Machine-learning estimates, not calculations

ML-r²SCAN+rVV10 predicts that cubic TiRu(100) with a hexagonal PtSn(10-11) overlayer has a separation work of 4.2 J/m^2.

ML-r²SCAN+rVV10 gives cubic AlP(110) with a cubic Li2S(110) overlayer a separation work of 1.53 J/m^2.

ML-r²SCAN+rVV10 predicts that Pm-3n Nb3Au(110) on I4/mmm MoSi2(101) has a separation work of 4.46 J/m^2.

ML-r²SCAN+rVV10 gives cubic TiRu(100) with a tetragonal CrO2(100) overlayer a separation work of 4.45 J/m^2.

ML-r²SCAN+rVV10 gives monoclinic TaAs2(10-1) with a cubic TbHg(111) overlayer a separation work of 2.54 J/m^2.

ML-r²SCAN+rVV10 gives cubic Cu3NbS4(110) with a body-centered cubic W(110) overlayer (remark: this method failed a lab check: work of separation) a separation work of 1.96 J/m^2.

ML-r²SCAN+rVV10 gives rhombohedral MgTiO3(01-12) with a hexagonal MoP(0001) overlayer (remark: this method failed a lab check: work of separation) a separation work of 2.3 J/m^2.

ML-r²SCAN+rVV10 predicts that TiSi2(111) [Fddd] with a W5Si3-type V5Si3(100) overlayer has a separation work of 4.28 J/m^2.

ML-r²SCAN+rVV10 predicts that cubic BaF2(110) with a rhombohedral double perovskite Ba2BiSbO6(10-14) overlayer has a separation work of 0.62 J/m^2.

ML-r²SCAN+rVV10 predicts that tetragonal Ba3TiS5(001) with a tetragonal ThOTe(001) overlayer has a separation work of 0.59 J/m^2.

ML-r²SCAN+rVV10 predicts that face-centered cubic Pd(100) with a TaN(10-10) [P-6m2] overlayer has a separation work of 2.58 J/m^2.

ML-r²SCAN+rVV10 gives the PbF2(110)/Be(0001) interface (remark: this method failed a lab check: a work of adhesion's change between two substrates) an ideal work of separation (W_sep) of 0.42 J/m^2.

ML-r²SCAN+rVV10 gives Immm RbO(011) on I-42d AgAlTe2(110) a separation work of 0.27 J/m^2.

ML-r²SCAN+rVV10 predicts that Fm-3m CdO(100) on Fm-3m CaF2(111) has a separation work of 0.6 J/m^2.

ML-r²SCAN+rVV10 predicts that α-B6O(10-11) with a hexagonal TiB2(0001) overlayer (remark: this method failed a lab check: work of separation) has a separation work of 5.77 J/m^2.

ML-r²SCAN+rVV10 gives cubic HfC(100) with a cubic HoTl(110) overlayer a separation work of 2.03 J/m^2.

ML-r²SCAN+rVV10 predicts that rhombohedral LiTaO3(11-20) with an orthorhombic Ag3Sn(001) overlayer (remark: this method failed a lab check: work of separation) has a separation work of 0.59 J/m^2.

ML-r²SCAN+rVV10 gives R-3 Pd20Te7(01-12) on P21/c SrNb2O6(011) (remark: this method failed a lab check: work of separation) a separation work of 0.78 J/m^2.

ML-r²SCAN+rVV10 predicts that hexagonal BN(0001) with a MgCu2-type ScNi2(111) overlayer (remark: this method failed a lab check: work of separation) has a separation work of 1.02 J/m^2.

ML-r²SCAN+rVV10 predicts that monoclinic ZnV2O6(001) with a t-ZrO2(001) overlayer has a separation work of 1.31 J/m^2.

ML-r²SCAN+rVV10 predicts that P4/mbm Nb3B2(111) on P6/mmm LaZn5(10-10) has a separation work of 3.74 J/m^2.

ML-r²SCAN+rVV10 predicts that face-centered cubic Ac(100) with a tetragonal TiAl3(112) overlayer has a separation work of 1.95 J/m^2.

ML-r²SCAN+rVV10 gives Im-3m Ta(110) on R-3m KSmS2(0001) (remark: this method failed a lab check: work of separation) a separation work of 0.3 J/m^2.

ML-r²SCAN+rVV10 gives hexagonal Zr5Si3(10-10) with a hexagonal Zr5Ge3(10-10) overlayer a separation work of 4.69 J/m^2.

ML-r²SCAN+rVV10 gives orthorhombic PrScO3(001) with an orthorhombic SrN6(011) overlayer a separation work of 1.25 J/m^2.

ML-r²SCAN+rVV10 predicts that 4H SiC(10-10) with an orthorhombic Sc2S3(001) overlayer has a separation work of 1.21 J/m^2.

ML-r²SCAN+rVV10 gives cubic ZrB12(111) with a cubic LaPd3(111) overlayer a separation work of 3.38 J/m^2.

ML-r²SCAN+rVV10 gives cubic Ge(111) with a tetragonal ScVO4(100) overlayer a separation work of 0.84 J/m^2.

ML-r²SCAN+rVV10 predicts that body-centered cubic Ta(110) with a hexagonal CrSb(0001) overlayer has a separation work of 3.25 J/m^2.

ML-r²SCAN+rVV10 predicts that Pnma ThS2(100) on I4/mcm SrS2(112) has a separation work of 0.51 J/m^2.

ML-r²SCAN+rVV10 gives P6/mmm FeSn(0001) on Fdd2 Ag2O3(010) (remark: this method failed a lab check: work of separation) a separation work of 6.49 J/m^2.

ML-r²SCAN+rVV10 predicts that cubic V3Ge(110) with a hexagonal WN(0001) overlayer has a separation work of 6.79 J/m^2.